# Surrogate-model predictions for known or invented materials (not simulated directly)

Within ML-r²SCAN+D3, Se89Si11 glass (remark: a learned potential made the glass) is found to have a formation energy per atom of -0.06 eV per atom.

La6Y2ZnAg3Au24 (space group P2_1/m, monoclinic) was studied in ML-r²SCAN, quasi-harmonic to first order, where its mean linear thermal expansion coefficient at 300 K from r2SCAN equals 15.5 ×10⁻⁶ K⁻¹.

Within ML-r²SCAN and r²SCAN+rVV10, RbRaLaInAs3 (space group Cm) is found to have a static dielectric constant κ of 17.5.

Within an ML model of a dielectric-dependent hybrid+SOC, the K0.5Na0.5TaO3–La0.5Y0.5ScO3 heterointerface, (001) orientation, at the in-plane lattice constant of LaScO3 (remark: this method failed a lab check) is found to have a conduction band offset (La0.5Y0.5ScO3 relative to K0.5Na0.5TaO3) of 2.45 eV.